Properties predicted by machine learning (not first-principles results):

We ran ML-r2SCAN with HSE06's shift on a-Ge$_{12}$Si$_{14}$Te$_{74}$ (remark: a learned potential made the glass; this method failed a lab check) and found that its predicted optical band gap E$_g$ from the Tauc plot is 0.7 eV.

We ran ML-r2SCAN with HSE06's shift on a-Si$_{0.54}$Al$_{0.25}$La$_{0.21}$O$_x$N$_y$ (N/(N+O) = 0.5) (remark: a learned potential made the glass; this method failed a lab check) and found that its predicted optical band gap E$_g$ from the Tauc plot is 4.6 eV.

We ran ML-r2SCAN with HSE06's shift on amorphous In31Ge30Zn21Sn18 oxide (remark: a learned potential made the glass; this method failed a lab check) and found that its predicted optical band gap E$_g$ from the Tauc plot is 2.6 eV.

When a-Mg$_{0.63}$Sc$_{0.2}$Zr$_{0.14}$Ti$_{0.03}$O$_{1.27}$ is calculated with ML-r2SCAN with HSE06's shift (remark: a learned potential made the glass; this method failed a lab check), the predicted optical band gap E$_g$ from the Tauc plot is 4.9 eV.

When amorphous Si45K32Na23 oxide is calculated with ML-r2SCAN with HSE06's shift (remark: a learned potential made the glass; this method failed a lab check), the predicted optical band gap E$_g$ from the Tauc plot is 5.1 eV.

When amorphous Hf64Mg20Al16 oxide is calculated with ML-r2SCAN with HSE06's shift (remark: a learned potential made the glass; this method failed a lab check), the predicted optical band gap E$_g$ from the Tauc plot is 5.6 eV.

When a-Al$_{0.42}$Y$_{0.41}$Hf$_{0.17}$O$_{1.585}$ is calculated with ML-r2SCAN with HSE06's shift (remark: a learned potential made the glass; this method failed a lab check), the predicted optical band gap E$_g$ from the Tauc plot is 5.7 eV.

We ran ML-r2SCAN with HSE06's shift on amorphous S16Ga10Se74 (remark: a learned potential made the glass; this method failed a lab check) and found that its predicted optical band gap E$_g$ from the Tauc plot is 1.4 eV.

We ran ML-r2SCAN with HSE06's shift on a-Ge$_{22}$Sn$_{43}$Te$_{35}$ (remark: a learned potential made the glass; this method failed a lab check) and found that its predicted optical band gap E$_g$ from the Tauc plot is 0.3 eV.

When a-Zn$_{0.6}$Al$_{0.3}$Sn$_{0.1}$O$_{1.25}$ is calculated with ML-r2SCAN with HSE06's shift (remark: a learned potential made the glass; this method failed a lab check), the predicted optical band gap E$_g$ from the Tauc plot is 2.9 eV.

We ran ML-r2SCAN with HSE06's shift on a-Ge$_6$In$_7$Se$_{87}$ (remark: a learned potential made the glass; this method failed a lab check) and found that its predicted optical band gap E$_g$ from the Tauc plot is 1.4 eV.

We ran ML-r2SCAN with HSE06's shift on a-Si$_{0.51}$K$_{0.39}$B$_{0.1}$O$_{1.365}$ (remark: a learned potential made the glass; this method failed a lab check) and found that its predicted optical band gap E$_g$ from the Tauc plot is 6.0 eV.